Output of a DFT surrogate for known or invented materials:

Calculations on Cl3 Sn1 Tl1 (space group Pnma) with ML-r2SCAN and r2SCAN+rVV10 yield a refractive index of 2.12.